Approximate values from a learned model.

We ran ML-r2SCAN on Fe<sub>2</sub>F (P-3m1) and found that its electron-phonon resistivity at 300 K is 32.5 micro-ohm cm.

We ran ML-r2SCAN on Ti<sub>2</sub>Nb<sub>2</sub>W<sub>2</sub>Mn (I4/mmm) and found that its electron-phonon resistivity at 300 K is 29.5 micro-ohm cm.

When CuMoC<sub>2</sub> (I4<sub>1</sub>/amd) is calculated with ML-r2SCAN, the electron-phonon resistivity at 300 K is 25.5 micro-ohm cm.

When Mn<sub>15</sub>Al<sub>17</sub>Ag<sub>6</sub> (I4/mmm) is calculated with ML-PBEsol, the electron-phonon resistivity at 300 K is 54 micro-ohm cm.

We ran ML-r2SCAN on YSb<sub>10</sub>As<sub>2</sub>C<sub>7</sub> (I4/mmm) and found that its electron-phonon resistivity at 300 K is 37.1 micro-ohm cm.

We ran ML-r2SCAN on Ni<sub>9</sub>Ge<sub>2</sub>S<sub>2</sub> (I-4m2) and found that its electron-phonon resistivity at 300 K is 35.5 micro-ohm cm.

When Ta<sub>4</sub>Zn<sub>2</sub>N (C2/m) is calculated with ML-r2SCAN, the electron-phonon resistivity at 300 K is 35.3 micro-ohm cm.

We ran ML-PBEsol + SOC on La4Te3 (I-43d) and found that its electron-phonon resistivity at 300 K is 140 micro-ohm cm.

When Zr3BSe2 (P63/mmc) is calculated with ML-r2SCAN, the electron-phonon resistivity at 300 K is 24.2 micro-ohm cm.

When Ba<sub>6</sub>PtZn (P-31c) is calculated with ML-r2SCAN, the electron-phonon resistivity at 300 K is 121 micro-ohm cm.

We ran ML-r2SCAN on Hf<sub>3</sub>WN<sub>4</sub> (P-6m2) and found that its electron-phonon resistivity at 300 K is 32.7 micro-ohm cm.

When Y<sub>3</sub>Se<sub>2</sub>As (Immm) is calculated with ML-r2SCAN, the electron-phonon resistivity at 300 K is 22.9 micro-ohm cm.

We ran ML-PBEsol + SOC on YBi<sub>3</sub> (Pm-3m) and found that its electron-phonon resistivity at 300 K is 38.2 micro-ohm cm.

We ran ML-r2SCAN on TaTiMo4C2 (Immm) and found that its electron-phonon resistivity at 300 K is 21.3 micro-ohm cm.

We ran ML-r2SCAN on CaBeSn (P6<sub>3</sub>/mmc) and found that its electron-phonon resistivity at 300 K is 51 micro-ohm cm.

When CaErAu<sub>2</sub> (R-3m) is calculated with ML-r2SCAN, the electron-phonon resistivity at 300 K is 20.1 micro-ohm cm.

We ran ML-PBEsol on Y6GeTe2C2 (P63/m) and found that its electron-phonon resistivity at 300 K is 96 micro-ohm cm.

We ran ML-r2SCAN on Ta6C5 (C2/m) and found that its electron-phonon resistivity at 300 K is 27.7 micro-ohm cm.

When Sc<sub>5</sub>In<sub>4</sub>Rh<sub>9</sub> (I4mm) is calculated with ML-PBEsol + SOC, the electron-phonon resistivity at 300 K is 16.4 micro-ohm cm.

When La<sub>3</sub>YAl<sub>24</sub> (P4/nbm) is calculated with ML-r2SCAN, the electron-phonon resistivity at 300 K is 26.5 micro-ohm cm.

When Ni2TeTi (Fm-3m) is calculated with ML-PBEsol + SOC, the electron-phonon resistivity at 300 K is 73 micro-ohm cm.

When As<sub>4</sub>GaS<sub>2</sub> (Cmcm) is calculated with ML-r2SCAN, the electron-phonon resistivity at 300 K is 69 micro-ohm cm.

We ran ML-r2SCAN on Fe<sub>2</sub>CoNi<sub>2</sub>Pt (Cmmm) and found that its electron-phonon resistivity at 300 K is 3.96 micro-ohm cm.

We ran ML-PBEsol on Hf3ZrMn6As2Pd2N (P4/mmm) and found that its electron-phonon resistivity at 300 K is 89 micro-ohm cm.

When Ag<sub>3</sub>As<sub>2</sub> (R-3m) is calculated with ML-PBEsol + SOC, the electron-phonon resistivity at 300 K is 19.0 micro-ohm cm.

We ran ML-PBEsol + SOC on Pd<sub>2</sub>B<sub>3</sub> (P4<sub>2</sub>/mnm) and found that its electron-phonon resistivity at 300 K is 27.8 micro-ohm cm.

When Sr<sub>2</sub>Ag<sub>3</sub> (Immm) is calculated with ML-r2SCAN, the electron-phonon resistivity at 300 K is 13.1 micro-ohm cm.

We ran ML-PBEsol on TmNiGa<sub>4</sub> (Cmcm) and found that its electron-phonon resistivity at 300 K is 20.8 micro-ohm cm.

When Y<sub>4</sub>AgGa<sub>3</sub> (P-1) is calculated with ML-PBEsol, the electron-phonon resistivity at 300 K is 105 micro-ohm cm.

We ran ML-PBEsol + SOC on Rh<sub>2</sub>InSb (Fm-3m) and found that its electron-phonon resistivity at 300 K is 32.1 micro-ohm cm.

We ran ML-PBEsol on Zr<sub>3</sub>Al<sub>3</sub>O (Fd-3m) and found that its electron-phonon resistivity at 300 K is 125 micro-ohm cm.

We ran ML-PBEsol + SOC on Ga<sub>2</sub>Sb<sub>2</sub>S (R-3c) and found that its electron-phonon resistivity at 300 K is 54 micro-ohm cm.